# Learned estimates of DFT results for possibly hypothetical materials

According to ML-r2SCAN+rVV10, CrGe2Se6 [C2/m] has a bulk modulus of 36.9 GPa. At the ML-r2SCAN level, Zr on Ge(001) shows an interface energy E_int of -1.97 J m⁻². At the ML-r2SCAN+rVV10 with HSE06 band edges level, Bi2OS2 (001)/NaBr (100), coincidence cell 3 shows a valence-band edge of the film above that of the substrate of 1.54 eV. According to ML-r2SCAN+rVV10, FrICl2 [R-3m] has a m_h* of 2.45 m0. At the ML-r2SCAN level, the Ti3SiC2/AlP (001) contact shows an interface energy E_int of -0.52 J m⁻². At the ML-r2SCAN level, intermetallic ErHgSn [P63mc] shows a resistivity ρ at 300 K of 53 micro-ohm cm. At the ML-r2SCAN level, Al2O3 with a largely disordered Hf3Ba overlayer, interfacial oxygen 4.5 nm⁻² (remark: a learned potential made the glass) shows a W_sep (unrelaxed) of 2.96 J m⁻². According to ML-r2SCAN+rVV10 with HSE06 band edges, MgI2 (01-11)/cubic GaN (100) has a valence-band edge of the film above that of the substrate of 0.36 eV.